Machine-learning estimates, not calculations

ML-HSE06 predicts that Ge on C's site next to P on C's site in 4H-SiC [P63mc] (remark: shallow levels aren't counted) has a transition level for +2/+1 relative to the VBM of 0.09 eV.